Estimated by a model fitted to DFT

P63/mmc Os(0001) on Cmc21 ZrGeTe4(010) | surrogate r2SCAN+rVV10 (remark: this method failed a lab check: work of separation) | ideal work of separation: 1.26 J m-2
P6/mmm TiB2(10-11) on R-3 CaMgC2O6(21-34) | surrogate r2SCAN+rVV10 (remark: this method failed a lab check: work of separation) | ideal work of separation: 0.76 J m-2
tetragonal YSi2(001)/KMgF3(100) | surrogate r2SCAN+rVV10 (remark: this method failed a lab check: work of separation) | ideal work of separation: 0.47 J m-2
SmRh(111)/Ni3Si(100) | surrogate r2SCAN+rVV10 | ideal work of separation: 3.75 J m-2
Nb3B4(101)/Mo3B2(100) | surrogate r2SCAN+rVV10 | ideal work of separation: 4.84 J m-2
Pm-3m YZn(110) on I-42d ZnSnAs2(110) | surrogate r2SCAN+rVV10 (remark: this method failed a lab check: work of separation) | ideal work of separation: 1.91 J m-2
Y(0001) on NiSi(210) (MnP structure) | surrogate r2SCAN+rVV10 (remark: this method has passed no lab check, and failed one on pairs that react) | ideal work of separation: 3.32 J m-2
Sr2GeSe4(010)/Cu2CdGeTe4(110) | surrogate r2SCAN+rVV10 | ideal work of separation: 0.57 J m-2
Fm-3m Al(111) on I-42d AgAlTe2(103) | surrogate r2SCAN+rVV10 (remark: this method failed a lab check: work of separation) | ideal work of separation: 0.78 J m-2
Ca3PN(100)/RbBr(100) | surrogate r2SCAN+rVV10 | ideal work of separation: 0.36 J m-2
Ni(110)/monoclinic BiVO4(110) | surrogate r2SCAN+rVV10 (remark: this method failed a lab check: work of separation) | ideal work of separation: 1.43 J m-2
P-4m2 CdZnTe2(112) [zincblende (110)] on F-43m InSb(110) | surrogate r2SCAN+rVV10 | ideal work of separation: 0.91 J m-2
Cmcm TlI(010) on I4/mmm Ba4Sb2O(101) | surrogate r2SCAN+rVV10 | ideal work of separation: 0.55 J m-2
CaCrO4(100)/YVO4(100) | surrogate r2SCAN+rVV10 | ideal work of separation: 1.27 J m-2
PrHg(110)/Pd3S(110) | surrogate r2SCAN+rVV10 | ideal work of separation: 3.18 J m-2
P63/mmc Pr(0001) on R-3m Bi2Te3(0001) | surrogate r2SCAN+rVV10 (remark: this method failed a lab check: work of separation) | ideal work of separation: 1.58 J m-2
P-6m2 NbN(10-10) on I4/mmm ZrH2(101) | surrogate r2SCAN+rVV10 | ideal work of separation: 2.68 J m-2
Cu(001)/rutile-type MgF2(101) | surrogate r2SCAN+rVV10 (remark: this method failed a lab check: a work of adhesion's change between two substrates) | ideal work of separation: 0.49 J m-2
P213 ZrOS(110) on Fd-3m MgAl2O4(110) | surrogate r2SCAN+rVV10 | ideal work of separation: 1.9 J m-2
hexagonal CdS(0001)A/LaOF(101) | surrogate r2SCAN+rVV10 | ideal work of separation: 0.83 J m-2
RhF3(01-12)/SrCaGe(001) | surrogate r2SCAN+rVV10 | ideal work of separation: 2.89 J m-2
MgAu(100)/A15 W(110) | surrogate r2SCAN+rVV10 | ideal work of separation: 3.37 J m-2
Ta(111)/CdBr2(0001) | surrogate r2SCAN+rVV10 (remark: this method failed a lab check: work of separation) | ideal work of separation: 0.77 J m-2
P213 CoSi(110) on P63mc AlN(10-10) | surrogate r2SCAN+rVV10 (remark: this method failed a lab check: work of separation) | ideal work of separation: 1.82 J m-2
RuSi(100)/AgI(100) | surrogate r2SCAN+rVV10 | ideal work of separation: 1.29 J m-2
Cmcm NiB(110) on C2/m CuAl(001) | surrogate r2SCAN+rVV10 | ideal work of separation: 3.28 J m-2
TiAl(101)/Mn2Au(001) | surrogate r2SCAN+rVV10 | ideal work of separation: 3.26 J m-2
V3Sb(111)/Cu(111) | surrogate r2SCAN+rVV10 | ideal work of separation: 3.24 J m-2
Zr(10-10)/AlSb(110) | surrogate r2SCAN+rVV10 (remark: this method failed a lab check: work of separation) | ideal work of separation: 2.41 J m-2
Ca(001)/lithium metasilicate-type Li2SiO3(100) | surrogate r2SCAN+rVV10 (remark: this method failed a lab check: a work of adhesion's change between two substrates) | ideal work of separation: 0.56 J m-2
Cu2GeTe3(010)/TiSe2(0001) | surrogate r2SCAN+rVV10 | ideal work of separation: 0.28 J m-2
Hf(10-10)/Cs2P3(001) | surrogate r2SCAN+rVV10 (remark: this method failed a lab check: work of separation) | ideal work of separation: 1.2 J m-2